Estimated by a model fitted to DFT

When P on Ga's site next to interstitial Mn in InGaZnO4 (P2/m) (an ordered alloy) is calculated with ML-predicted DFT-HSE06 (remark: shallow levels aren't counted), the E(+2/+3) - E_VBM is 1.99 eV.

We ran ML-estimated DFT-HSE06 on selenium at the oxygen position adjacent to a native oxygen interstitial in monoclinic hafnium dioxide (remark: shallow levels aren't counted) and found that its E(−2/0) - E_VBM is 3.05 eV.